Surrogate-model predictions

ML-estimated HSE06 gives an interstitial N atom paired with the Ni_i defect at nearest-neighbour distance in cuprite (Cu2O) (remark: shallow levels aren't counted) a transition level above valence band (0/-1) of 1.43 eV.
surrogate HSE06 predicts that the nearest-neighbour configuration of Sc on the Al sublattice and a single N interstitial in alpha-Al2O3 (R-3c) (remark: shallow levels aren't counted) has a thermodynamic charge transition level (+2/+1) from the valence band of 1.43 eV.
surrogate HSE06 predicts that substitutional silicon on the zirconium sublattice paired with a tungsten atom occupying a zirconium site in monoclinic ZrO2 (remark: shallow levels aren't counted) has a +3/+2 ionization level above the VBM of 0.34 eV.
ML-predicted HSE06 predicts that sodium replacing an yttrium atom next to a Li_i interstitial in bixbyite Y2O3 (remark: shallow levels aren't counted) has a transition level above valence band (0/-1) of 0.7 eV.
ML-estimated HSE06 gives the Hf_O-K_i pair in monoclinic HfO2 (P21/c) (remark: shallow levels aren't counted) a transition level above valence band (+2/+1) of 3.54 eV.
ML-HSE06 predicts that a complex of B replacing a Zn atom and Re replacing a Zn atom in InGaZnO4 (P2/m) (an ordered alloy) (remark: shallow levels aren't counted) has a position of the +5/+4 level above the VBM of 0.8 eV.
ML-HSE06 gives one Zn atom in place of a host Ti atom and W occupying one Ti site on neighbouring sites in tetragonal SrTiO3 (remark: shallow levels aren't counted) a 0/-1 ionization level above the VBM of 3.08 eV.
estimated HSE06 gives the Ti_Ga-V_As complex in CuAu-type InGaAs2 (an ordered alloy) (remark: shallow levels aren't counted) a thermodynamic +2/0 level above the valence band of 0.44 eV.